Estimates, from a fitted model

For each compound: ML-estimated band gap [eV]; ML-estimated thermal conductivity [W/(m K)]; ML-estimated fusion temperature [K]
BiGeIO2: 1.95 1.03 957
Re2.82Tm0.18Se4Cl: 1.43 1.15 1213
KZnBO3: 4.12 2.55 1230
Ir₃Na₄Se₁₄: 1.23 1.64 989
Ba₄Sb₃O₈Cl: 3.20 1.24 1412
Sm0.4Gd0.6I3: 2.91 0.55 961
TmV2Bi0.8Al0.2O8: 2.68 2.21 1520
Mg₄LiSbN₂: 1.44 4.95 1467
H2NaCeBr6: 3.42 0.75 613
LaIn₃O₆: 3.24 4.30 2124
CaMg5Sb4: 0.93 2.30 1371
Nd₀.₉Sr₀.₁FeO₂.₉₈₅: 2.14 4.53 1959
Sn₀.₅₆Ge₀.₄₄Se: 0.96 0.87 871
Ag2HgGeTe4: 0.39 0.67 847
Li₂Ga₀.₈In₁.₂SiSe₆: 2.74 1.48 1093
PdCs₂I₃Br₃: 1.22 0.57 668
KB₃S₅: 3.35 3.36 797
Ba3Se3ClO8: 4.49 1.45 1236
C0.6Si0.4: 2.88 320 2722
Ge₀.₉₇Si₀.₀₃Se: 1.21 1.53 847
GaLa₃O₆: 5.09 2.80 2190
Mg₃W₀.₇Mo₀.₃N₄: 3.10 7.0 1867
Hg₀.₁₆₅Te₀.₃₈₅PbSe₀.₃₅S₀.₁: 0.49 0.379 960
ZnIn₂S₃.₂Se₀.₈: 2.53 3.08 1341
AgMg₀.₆Cd₀.₄As: 0.30 1.06 1110
monoclinic Ag₃VSO₃ (Cm, monoclinic): 1.62 0.64 1019
BiLi₃Te₃: 0.83 0.61 935
orthorhombic AgMnTe₂O₆ (Pnma, orthorhombic): 2.82 1.09 1039
TaIn₆Se₉: 1.07 0.69 1128
BaNaN: 0.98 1.80 982
Sr₃Ti₂Ge₃O₁₂: 3.28 2.39 1677
Ni(GeP)3: 0.74 4.95 995